Values estimated by a neural network for known or invented materials

When the BaSnO3–LaAl0.25Sc0.75O3 heterointerface (substrate: Ba0.5Pb0.5ZrO3(001)) is calculated with an ML model of a dielectric-dependent hybrid + spin-orbit coupling (remark: this method failed a lab check), the hole barrier from the first layer into the second is -0.48 eV.
When the PbTiO3–BiAl0.25Sc0.75O3 heterointerface (substrate: KNbO3(001)) is calculated with an ML model of a dielectric-dependent hybrid + spin-orbit coupling (remark: this method failed a lab check), the hole barrier from the first layer into the second is 0.20 eV.